Estimates from a network trained on simulations for known or invented materials (not simulated directly).

Compound, Symmetry, Case, Functional, Remark, Acceptor level (0/-) above Ev [eV]
Li3YSc2Se6, C2/m, interstitial Y, ML-r²SCAN+rVV10 with HSE06 band edges, further charges may be stable, 2.3
AgZnAsO₄, No. 14, Ag-on-Zn antisite defect, ML-r²SCAN with HSE06 band edges, further charges may be stable, 1.7
BaSbO₂Cl, No. 63, O vacancy defect, ML-r²SCAN with HSE06 band edges, further charges may be stable, 3.5
AlCl₃, No. 176, Cl self-interstitial, ML-r²SCAN+rVV10 with HSE06 band edges, further charges may be stable, 3.0
Mg₃V₂O₈, No. 166, N dopant on an O site, ML-r²SCAN with HSE06 band edges, further charges may be stable, 2.6
CuP₂Se, No. 61, N dopant on a Se site, ML-DD-RSH-CAM, further charges may be stable, 0.7
CuZn₂AlS₄, No. 121, Te dopant on a S site, ML-HSE, further charges may be stable, 3.1
BaZr2O5, Cmcm, N on O's site, ML-HSE, further charges may be stable, 1.9
P₂O₅, No. 59, Co dopant on a P site, ML-r²SCAN+rVV10 with HSE06 band edges, further charges may be stable, 2.2
BaAg₂MgV₂O₈, No. 147, Co dopant on a Mg site, ML-r²SCAN with HSE06 band edges, further charges may be stable, 3.7
ordered Ga₀.₇₅Al₀.₂₅P, No. 121, Mo dopant on an Al site, ML-r²SCAN with HSE06 band edges, further charges may be stable, 1.8
Ta₂Pd₃Se₈, No. 55, W dopant on a Ta site, ML-r²SCAN with HSE06 band edges, further charges may be stable, 1.3
Hf₃Be₇Cd₇Ge₁₄N₃₂, No. 33, N vacancy defect, ML-DD-RSH-CAM, further charges may be stable, 3.4
Si₃N₄, No. 159, C dopant on a N site, ML-HSE, further charges may be stable, 2.5
LaSb₃O₉, No. 63, N dopant on an O site, ML-HSE, further charges may be stable, 2.4
CaNaScS₃, No. 11, Na-on-Ca antisite defect, ML-r²SCAN with HSE06 band edges, further charges may be stable, 0.3
Sr2Bi2O2S3, C2/m, Li on O's site, ML-HSE, further charges may be stable, 1.5
Sr₂₄Nb₁₅VO₆₄, No. 160, Mn dopant on a vanadium site, ML-DD-RSH-CAM, further charges may be stable, 2.6
Li₂CdSnSeS₃, No. 1, Cu dopant on a Cd site, ML-HSE, further charges may be stable, 1.2
K2LiSbS4, Pnn2, K vacancy, ML-r²SCAN+rVV10 with HSE06 band edges, further charges may be stable, 0.9
SrY₂O₄, No. 63, N dopant on an O site, ML-r²SCAN with HSE06 band edges, further charges may be stable, 2.1
SbI₃, No. 148, Te dopant on a Sb site, ML-HSE, further charges may be stable, 1.4
Au₃NbTe₄, No. 215, W dopant on a Nb site, ML-HSE, further charges may be stable, 1.4
ordered InAs₀.₅P₀.₅, No. 115, Mg dopant on an In site, ML-DD-RSH-CAM, further charges may be stable, 0.0